{"formula": "Ta5Si3 on O-terminated diamond(001)", "xc": "ML-r²SCAN with HSE06 band edges", "remark": "this method failed a lab check", "electron barrier [eV]": 3.3}
{"formula": "NbCrN on top of SiGe(110)", "xc": "ML-DFT-r2SCAN", "interface energy [J/m²]": 0.6}
{"formula": "tetragonal RuCe4O10", "sg": "P4_2/mnm", "case": "(211)-oriented surface", "xc": "ML-DFT-r2SCAN", "surface energy [J/m2]": 1.0}
{"formula": "tetragonal CdZnS2", "sg": "P-4m2", "case": "(114)-oriented surface", "xc": "ML-DFT-r2SCAN", "ionization energy [eV]": 6.2}
{"formula": "amorphous silicon magnesium yttrium oxide (Mg/(Si+Mg+Y) = 0.2, Y/(Si+Mg+Y) = 0.04)", "xc": "an ML model of a learned potential", "density [g/cm³]": 2.4}
{"formula": "ML HfS2/VN(100) interface", "xc": "ML-r²SCAN+rVV10 with HSE06 band edges", "remark": "this method failed a lab check", "electron barrier [eV]": 0.3}
{"formula": "rhombohedral Al2O3(01-12) contacted by IrO2(101)", "xc": "ML-r²SCAN+rVV10 with HSE06 band edges", "remark": "this method failed a lab check", "electron barrier [eV]": 4.9}
{"formula": "RbSrSbO4", "sg": "Pnma", "xc": "ML-DFT-HSE06", "predicted band gap [eV]": 4.5}
{"formula": "cubic AlNbCo2", "sg": "Fm-3m", "case": "(110)-oriented surface", "xc": "ML-DFT-r2SCAN", "work function [eV]": 4.5}
{"formula": "hexagonal IrMo3Zr2", "sg": "P6_3/mmc", "case": "(10-12)-oriented surface", "xc": "ML-DFT-r2SCAN", "work function [eV]": 3.8}
{"formula": "amorphous Ge14Sb28Te9S49", "xc": "ML-r²SCAN with HSE06's shift", "remark": "a learned potential made the glass; this method failed a lab check", "predicted Tauc gap [eV]": 1.2}
{"formula": "Sr3As4(110)/LaSF(001) junction", "xc": "ML-r²SCAN+rVV10 with HSE06 band edges", "valence offset (film less substrate) [eV]": 2.0}
{"formula": "GaN with a Zr0.9Mg0.1O1.9 overlayer", "xc": "ML-r²SCAN with hybrid band edges", "remark": "a learned potential made the glass; this method failed a lab check", "electron barrier [eV]": 1.4}
{"formula": "amorphous Hf51La45Al4 oxide", "xc": "ML-DFT-r2SCAN", "remark": "a learned potential made the glass", "static dielectric constant": 22}
{"formula": "amorphous Si54Ta28Al18 oxide", "xc": "an ML model of a learned potential", "density [g/cm³]": 3.6}
{"formula": "Ta3Sn on top of Si(111), with Pt segregated at the interface", "xc": "ML-DFT-r2SCAN", "interface energy [J/m²]": -0.1}